Machine-learning estimates for materials that may not exist (not calculations):

tetragonal La4CoAu3 in P4/mmm by ML-DFT (r2SCAN) → ħω_p 4.1 eV
tetragonal SrAg2N2 in I4/mmm by ML-DFT (r2SCAN) → ħω_p 3.7 eV
orthorhombic TaNb8Fe4Pd6Ru2 in Pmmm by ML-DFT (r2SCAN) → ħω_p 3.2 eV
orthorhombic KSc6Al9Si15C9 in Ibam by ML-DFT (r2SCAN) → ħω_p 2.4 eV
tetragonal La3YMgS5 in I4/mmm by ML-DFT (r2SCAN) → ħω_p 4.1 eV
tetragonal PmCd2Sn in P4/mmm by ML-DFT (r2SCAN) → ħω_p 5.2 eV
monoclinic La6Ge2AsTe3 in C2/m by ML-r2SCAN+rVV10 → ħω_p 2.5 eV
Ni5Rh5Ir2 in C2/m by ML-DFT (r2SCAN) → ħω_p 4.2 eV
orthorhombic Dy2Ni3Si5 in Ibam by ML-DFT (r2SCAN) → ħω_p 3.4 eV
trigonal Y3Mg2P6Ir3Ru9 in P3m1 by ML-DFT (r2SCAN) → ħω_p 2.9 eV
monoclinic ordered FeNiAs0.75P5.25 in C2/m by ML-DFT (r2SCAN) → ħω_p 1.6 eV
monoclinic ordered Al1.5Ga1.5Co4Ge in C2/m by ML-DFT (r2SCAN) → ħω_p 3.9 eV
Cu4InGa in F-43m by ML-DFT (r2SCAN) → ħω_p 6.5 eV
Cr4Rh4Pt5 in I4/m by ML-DFT (r2SCAN) → ħω_p 3.0 eV
tetragonal Ni3FeAl4 in P4/mmm by ML-DFT (r2SCAN) → r2SCAN plasma frequency 4.4 eV
Mn4LaHf3As8 in R-3m by ML-DFT (r2SCAN) → ħω_p 3.2 eV
orthorhombic LaPdSn3 in Cmmm by ML-DFT (r2SCAN) → ħω_p 3.6 eV
Li44ScTl7In2Au21 in P-3m1 by ML-DFT (r2SCAN) → ħω_p 3.6 eV
tetragonal NiRh4Pt3 in I4/mmm by ML-DFT (r2SCAN) → ħω_p 6.0 eV
Sc2WCoOs4B2 in P4/mbm by ML-DFT (r2SCAN) → ħω_p 2.7 eV
cubic NiRh2Zn in Fm-3m by ML-DFT (r2SCAN) → ħω_p 5.4 eV
orthorhombic W3Co in Cmmm by ML-DFT (r2SCAN) → ħω_p 4.9 eV
WFeCr2 in Fm-3m by ML-DFT (r2SCAN) → ħω_p 3.7 eV
Ru2FeIn in Fm-3m by ML-DFT (r2SCAN) → ħω_p 4.1 eV
monoclinic Mg2Zn3CrS8 in C2/m by ML-DFT (r2SCAN) → ħω_p 1.2 eV
orthorhombic TiV3Mn4 in Pmmm by ML-DFT (r2SCAN) → ħω_p 4.3 eV
triclinic Mg9Ti4Hg2Pt5 in P1 by ML-DFT (r2SCAN) → ħω_p 2.1 eV
tetragonal MgZn2Ga2FePd2 in P4mm by ML-DFT (r2SCAN) → ħω_p 4.4 eV
tetragonal Nb5CoCr4 in P4/mmm by ML-DFT (r2SCAN) → ħω_p 4.8 eV
rhombohedral Ba2Pt3PdP4 in R-3m by ML-DFT (r2SCAN) → ħω_p 4.1 eV
CoMg3 in C2/m by ML-DFT (r2SCAN) → ħω_p 3.3 eV
rhombohedral SrSi2Au4Al in R-3m by ML-DFT (r2SCAN) → ħω_p 5.0 eV